Machine-learning estimates, not calculations

formula & space group & system & functional & remark & result \\
\hline
ZnO & - & complex of a substitutional P impurity at the O site and a substitutional In impurity at the Zn site (P_O–In_Zn) & ML-predicted HSE06 & - & association energy (energy released on pairing) for Fermi energy at the conduction band edge 0.8 eV \\
hexagonal BN & - & complex of a Be interstitial and a substitutional O impurity at the N site (Be_i–O_N) & ML-HSE06 & shallow levels aren't counted & (+/0) thermodynamic transition level above the valence band edge 4.77 eV \\
SiC & P63mc, hexagonal & diffusion of interstitial Mn, 4H, net charge 0 & estimated HSE06 & - & migration barrier 2.43 eV \\
alpha-Al2O3 & R-3c & As on O's site next to Zn on Al's site & estimated HSE06 & - & association energy (energy released on pairing) for As_O^{••••} + Zn_Al^{×} -> (As_O–Zn_Al)^{••••} 3.14 eV \\
ZnTe & - & diffusion of interstitial Pt, net charge 0 & ML-r²SCAN & - & migration barrier 0.63 eV \\
GaN & - & complex of a substitutional Mo impurity at the Ga site and a substitutional Be impurity at the Ga site (Mo_Ga–Be_Ga) & ML-predicted HSE06 & shallow levels aren't counted & (2+/+) thermodynamic transition level above the valence band edge 1.28 eV \\
monoclinic HfO2 & - & complex of a vanadium interstitial and a Be interstitial & surrogate HSE06 & shallow levels aren't counted & (5+/4+) thermodynamic transition level above the valence band edge 2.17 eV \\
WS2 & P63/mmc, hexagonal & diffusion of interstitial Si, bulk 2H, doubly positive & ML-r²SCAN & - & migration barrier 1.28 eV \\